Learned estimates of DFT results for materials that may not exist (not simulated directly)

* Ba4Ge3O10 [Cmce, No. 64]: ML-HSE06 high-frequency dielectric constant 3.42
* As2AuGe5Ir2Te6 [Cm, No. 8]: ML-r2SCAN+rVV10 predicted E_gap 0.00 eV
* LaPb3 on CdS(0001): ML-r2SCAN with HSE06 band edges (remark: this method failed a lab check) Ec − EF at the interface -0.27 eV
* C3H10N2TeBe [Pbcm, No. 57]: ML-HSE06 predicted E_gap 3.86 eV
* CaMoO4 [I41/a, No. 88], point defect N(O): ML-r2SCAN with HSE06 band edges (remark: further charges may be stable) (0/-1) charge transition level above the VBM 2.24 eV
* ordered Al0.5Ga0.5P [P-4m2, No. 115], point defect P(Ga), defect formation energy minimized over growth conditions: ML-r2SCAN with HSE06 band edges (remark: further charges may be stable) E_form (EF at midgap) 1.71 eV
* AgBa2O6Pd [Fm-3m, No. 225]: ML-r2SCAN ΔHf -1.41 eV atom⁻¹
* PrCuSn [P63/mmc], (0001) surface: ML-r2SCAN+rVV10 work function 2.03 eV
* Fm-3m LuS(100) on P212121 As2O5(110): ML-r2SCAN+rVV10 with HSE06 band edges (remark: this method failed a lab check) Ec − EF at the interface 0.10 eV
* amorphous C54B46 at 3.122 g/cm³: ML-r2SCAN+rVV10 (remark: a learned potential made the glass) elastic modulus 624 GPa
* SrMg6P2 [P4/mmm], (112) surface: ML-RPBE energy of hydrogen adsorption with the revised Perdew–Burke–Ernzerhof (RPBE) functional -0.31 eV
* monolayer ZrS2 on Pd(100): ML-r2SCAN+rVV10 work per unit area to rigidly separate the interface 1.79 J m-2